These calculated values have been blurred a little, so none is exact

Compound & Symmetry & Case & Method & Binding energy with pair and constituents neutral [eV] \\
\hline
bixbyite In2O3 & Ia-3 & nearest-neighbor pair of Mg replacing an In atom and F in place of one O atom & approximate HSE06 & 2.38 \\